# Predictions of a model fitted to DFT for materials that may not exist

formula & theory & interfacial dipole shift [eV] \\
\hline
Sr₃BiN(110) (Pm3̄m) on InSe(0001) (R3m) & ML-r2SCAN+rVV10 & -2.55 \\
CdS(111)B (F4̄3m) on MoS₂(0001) (R3m) & ML-r2SCAN+rVV10 & 0.48 \\
Ba₅Nb₄O₁₅(0001) (P3̄m1) on Sb₂Te₂Se(0001) (R3̄m) & ML-r2SCAN+rVV10 & -0.44 \\
KLaO₂(101̄4) (R3̄m) on ZnSe(110) (F4̄3m) & ML-r2SCAN+rVV10 & -1.89 \\
Hf₅Al₃N(101̄0) (P6₃/mcm) on CsPbBr₃(010) (Pnma) & ML-r2SCAN+rVV10 & -0.51 \\
Fm-3m LiI(100) on I-42d CuInS2(110) & ML-r2SCAN+rVV10 & -0.71 \\
LiZn(100) (Fd3̄m) on CuCl(110) (F4̄3m) & ML-r2SCAN+rVV10 & -1.24 \\
Pm-3m BaZrO3(100) on F-43m CdTe(110) & ML-r2SCAN+rVV10 & -1.06 \\